Surrogate-model predictions

[surrogate r²SCAN+rVV10] film of Im3̄m W (111) on Pm3̄m MgAu (110): work of separation = 2.9 J m-2
[surrogate r²SCAN+rVV10] film of Fm3̄m CsF (110) on R3̄ Ba₂BiSbO₆ (112̄0): work of separation = 0.66 J m-2
[surrogate r²SCAN+rVV10] Tl (0001) deposited on SrSnO₃ (001) (remark: this method failed a lab check: a work of adhesion's change between two substrates): work of separation = 0.89 J m-2
[surrogate r²SCAN+rVV10] film of I4/mmm ZrAl₃ (101) on P6̄2m TaN (101̄0): work of separation = 3.58 J m-2
[surrogate r²SCAN+rVV10] film of I4₁/amd Mo₂N (101) on I4̄2m Cu₂CdSiTe₄ (001) (remark: this method failed a lab check: work of separation): work of separation = 2.8 J m-2
[surrogate r²SCAN+rVV10] Cmcm Pd3S(110) on Fd-3m Ge(110) (remark: this method failed a lab check: work of separation): work of separation = 2.85 J m-2
[surrogate r²SCAN+rVV10] Ca (001) deposited on MgTiO₃ (101̄4) (remark: this method failed a lab check: a work of adhesion's change between two substrates): work of separation = 1.36 J m-2
[surrogate r²SCAN+rVV10] film of Pm3̄m SrTl (110) on Pnma SrGd₂O₄ (001) (remark: this method failed a lab check: work of separation): work of separation = 1.04 J m-2
[surrogate r²SCAN+rVV10] Pb (111) deposited on MoO₂ (100) (remark: this method has passed no lab check, and failed one on pairs that react): work of separation = 0.63 J m-2
[surrogate r²SCAN+rVV10] film of I4/mmm NbGa₃ (112) on P4/nmm NdSF (001) (remark: this method failed a lab check: work of separation): work of separation = 1.08 J m-2
[surrogate r²SCAN+rVV10] film of P4/mmm NbIr (101) on C2/m NbSb₂ (101̄): work of separation = 2.58 J m-2
[surrogate r²SCAN+rVV10] film of Cmcm Zr₃AlN (001) on Cmcm Ta₃N₅ (001) (remark: this method failed a lab check: work of separation): work of separation = 3.31 J m-2
[surrogate r²SCAN+rVV10] film of F4̄3m AlP (111)A on P3̄m1 ZrS₂ (0001): work of separation = 0.77 J m-2
[surrogate r²SCAN+rVV10] film of Pm3̄m RuAl (100) on I4/mcm TiSb₂ (101): work of separation = 4.72 J m-2
[surrogate r²SCAN+rVV10] film of Fm3̄m YP (100) on Fm3̄m MnO (100) (remark: this method failed a lab check: work of separation): work of separation = 1 J m-2
[surrogate r²SCAN+rVV10] P-43m Cu3TaS4(100) on Cmc21 Bi2GeO5(100): work of separation = 0.68 J m-2
[surrogate r²SCAN+rVV10] film of Pn3̄m Ag₂O (110) on Pnma YFeO₃ (100): work of separation = 1.53 J m-2
[surrogate r²SCAN+rVV10] Im-3m Ta(100) on P21/c HfO2(111) (remark: this method failed a lab check: work of separation): work of separation = 2 J m-2
[surrogate r²SCAN+rVV10] film of P6₃/mmc Os (101̄1) on I4/mmm Ba₄Sb₂O (101) (remark: this method failed a lab check: work of separation): work of separation = 1.85 J m-2
[surrogate r²SCAN+rVV10] film of P4₃2₁2 ZnP₂ (001) on Pm3̄m Sr₃BiN (110): work of separation = 0.82 J m-2
[surrogate r²SCAN+rVV10] film of F4̄3m ZnTe (110) on Pnma GdGaO₃ (001): work of separation = 0.55 J m-2
[surrogate r²SCAN+rVV10] film of Fd3̄m Bi₂Ir₂O₇ (100) on R3̄c Ga₂O₃ (011̄2) (remark: this method failed a lab check: work of separation): work of separation = 1.3 J m-2
[surrogate r²SCAN+rVV10] film of Fm3̄m Pb (110) on Fd3̄m Ge (111) (remark: this method failed a lab check: work of separation): work of separation = 1.4 J m-2
[surrogate r²SCAN+rVV10] P4/mmm NbIr(110) on P6/mmm BaAg5(10-10): work of separation = 2.53 J m-2
[surrogate r²SCAN+rVV10] film of I4₁/amd Sn (110) on P6₃/mmc Co (0001): work of separation = 2.63 J m-2
[surrogate r²SCAN+rVV10] film of C2/m TaSb₂ (001) on I4/mmm Pt₂Si (101): work of separation = 3.02 J m-2
[surrogate r²SCAN+rVV10] film of Pm3̄m MgAu (100) on Fm3̄m Au (111): work of separation = 2.61 J m-2
[surrogate r²SCAN+rVV10] Pb (111) deposited on Ta-terminated Ta₂N (101̄1) (remark: this method has passed no lab check, and failed one on pairs that react): work of separation = 2.68 J m-2
[surrogate r²SCAN+rVV10] Im-3m Ir3Ge7(110) on Im-3m Mo(110): work of separation = 3.86 J m-2
[surrogate r²SCAN+rVV10] film of P4/mmm MnGa (001) on I4₁/a BaWO₄ (001) (remark: this method failed a lab check: work of separation): work of separation = 1.04 J m-2
[surrogate r²SCAN+rVV10] film of P4/nmm SnO (001) on P4/nmm LaOF (100): work of separation = 0.38 J m-2
[surrogate r²SCAN+rVV10] film of P6₃/mmc Cd (101̄1) on Pm3̄m TaIr₃ (100): work of separation = 3.29 J m-2